Task: estimate the ML-r2SCAN+rVV10 with HSE06 band edges result for a film of CrB(010) on KAlF$_4$(001) (remark: this method failed a lab check).
Answer: electron barrier 5.02 eV

Q: What does ML-r2SCAN+rVV10 with HSE06 band edges give for a film of Sb$_2$Te(0001) on ZrOS(100) (remark: this method failed a lab check)?
A: The electron barrier is 1.64 eV.

Q: What does ML-r2SCAN+rVV10 with HSE06 band edges give for a film of SrTl(100) on As$_2$Te$_3$(001) (remark: this method failed a lab check)?
A: The electron barrier is 0.04 eV.

Q: What does ML-r2SCAN+rVV10 with HSE06 band edges give for P42/mnm RuO2(101) on P-3m1 SrZn2P2(0001) (remark: this method failed a lab check)?
A: The electron barrier is 1.08 eV.

Task: estimate the ML-r2SCAN+rVV10 with HSE06 band edges result for Fm-3m Au(110) on I-42d CuAlSe2(110) (remark: this method failed a lab check).
Answer: electron barrier 1.31 eV

Task: estimate the ML-r2SCAN+rVV10 with HSE06 band edges result for P4/mmm NbRu(110) on P21/c LaVO4(001) (remark: this method failed a lab check).
Answer: electron barrier 0.74 eV

Task: estimate the ML-r2SCAN+rVV10 with HSE06 band edges result for a film of PrHg(100) on NdSe$_2$(100) (remark: this method failed a lab check; 4f levels left out).
Answer: electron barrier -0.36 eV

Task: estimate the ML-r2SCAN+rVV10 with HSE06 band edges result for a film of NdCd(110) on rhombohedral Al$_2$O$_3$(0001) (remark: this method failed a lab check; 4f levels left out).
Answer: electron barrier 3.23 eV

Task: estimate the ML-r2SCAN+rVV10 with HSE06 band edges result for a film of YbIn(110) on Sc$_2$Se$_3$(001) (remark: this method failed a lab check).
Answer: electron barrier 0.11 eV

Task: estimate the ML-r2SCAN+rVV10 with HSE06 band edges result for a film of CuAl$_2$(110) on LiH(100) (remark: this method failed a lab check).
Answer: electron barrier 1.49 eV

Task: estimate the ML-r2SCAN+rVV10 with HSE06 band edges result for a film of Al(111) on Li$_3$Sb(100), lattice match 2 (remark: this method failed a lab check).
Answer: electron barrier 0.73 eV

Q: What does ML-r2SCAN+rVV10 with HSE06 band edges give for a film of TaB$_2$(10$\bar{1}$1) on MgSe(100) (remark: this method failed a lab check)?
A: The electron barrier is 0.62 eV.

Q: What does ML-r2SCAN+rVV10 with HSE06 band edges give for a film of MoP(10$\bar{1}$0) on MgO(100) (remark: this method failed a lab check)?
A: The electron barrier is 4.78 eV.

Q: What does ML-r2SCAN+rVV10 with HSE06 band edges give for Fm-3m LaTe(100) on P-4m2 Ga2AsP(100) [zincblende (110)] (remark: this method failed a lab check)?
A: The electron barrier is 1.06 eV.

Task: estimate the ML-r2SCAN+rVV10 with HSE06 band edges result for a film of Ta(110) on AgTcO$_4$(001) (remark: this method failed a lab check).
Answer: electron barrier 0.11 eV

Task: estimate the ML-r2SCAN+rVV10 with HSE06 band edges result for a film of NiSi(001) on MgBr$_2$(0001) (remark: this method failed a lab check).
Answer: electron barrier 1.61 eV

Q: What does ML-r2SCAN+rVV10 with HSE06 band edges give for Fm-3m VN(100) on Pmc21 ScAlN2(110) [wurtzite (10-10)] (remark: this method failed a lab check)?
A: The electron barrier is 1.94 eV.

Task: estimate the ML-r2SCAN+rVV10 with HSE06 band edges result for a film of Nb$_2$GaC(10$\bar{1}$0) on AlGaN$_2$(100) [wurtzite (11-20)] (remark: this method failed a lab check).
Answer: electron barrier 1.72 eV

Q: What does ML-r2SCAN+rVV10 with HSE06 band edges give for a film of NiGe(001) on Ca$_2$ZnN$_2$(001) (remark: this method failed a lab check)?
A: The electron barrier is 0.53 eV.

Task: estimate the ML-r2SCAN+rVV10 with HSE06 band edges result for a film of Zr$_3$Al$_3$C$_5$(0001) on MgB$_4$(100) (remark: this method failed a lab check).
Answer: electron barrier 1.02 eV

Task: estimate the ML-r2SCAN+rVV10 with HSE06 band edges result for a film of Ag(111) on PbBi$_2$S$_4$(001), lattice match 2 (remark: this method failed a lab check).
Answer: electron barrier -0.35 eV

Task: estimate the ML-r2SCAN+rVV10 with HSE06 band edges result for a film of HoRh(100) on CaWO$_4$(001) (remark: this method failed a lab check; 4f levels left out).
Answer: electron barrier 0.70 eV

Q: What does ML-r2SCAN+rVV10 with HSE06 band edges give for a film of Ta(111) on Pb$_2$OClF(010) (remark: this method failed a lab check)?
A: The electron barrier is 0.48 eV.

Task: estimate the ML-r2SCAN+rVV10 with HSE06 band edges result for a film of NbRh$_3$(110) on Sn$_2$S$_3$(001) (remark: this method failed a lab check).
Answer: electron barrier 0.60 eV

Q: What does ML-r2SCAN+rVV10 with HSE06 band edges give for a film of Pt$_2$Ge(10$\bar{1}$1) on MgMoN$_2$(0001), lattice match 3 (remark: this method failed a lab check)?
A: The electron barrier is 1.59 eV.

Task: estimate the ML-r2SCAN+rVV10 with HSE06 band edges result for P63/mmc Zn(0001) on I-42d MgSiAs2(110) (remark: this method failed a lab check).
Answer: electron barrier 0.79 eV

Q: What does ML-r2SCAN+rVV10 with HSE06 band edges give for a film of NiAl(110) on BaF$_2$(110) (remark: this method failed a lab check)?
A: The electron barrier is 2.59 eV.

Q: What does ML-r2SCAN+rVV10 with HSE06 band edges give for a film of CuAu(101) on CaCd$_2$Sb$_2$(0001) (remark: this method failed a lab check)?
A: The electron barrier is 0.50 eV.

Task: estimate the ML-r2SCAN+rVV10 with HSE06 band edges result for a film of CoPt(001) on AlN(10$\bar{1}$0) (remark: this method failed a lab check).
Answer: electron barrier 3.09 eV

Task: estimate the ML-r2SCAN+rVV10 with HSE06 band edges result for a film of FeNi$_3$(111) on PbBr$_2$(001) (remark: this method failed a lab check).
Answer: electron barrier 0.79 eV

Q: What does ML-r2SCAN+rVV10 with HSE06 band edges give for a film of Ti$_5$Si$_4$(001) on Mg$_3$P$_2$(100) (remark: this method failed a lab check)?
A: The electron barrier is 0.53 eV.

Q: What does ML-r2SCAN+rVV10 with HSE06 band edges give for P-6m2 WC(10-10) on Fm-3m NaBr(100) (remark: this method failed a lab check)?
A: The electron barrier is 3.73 eV.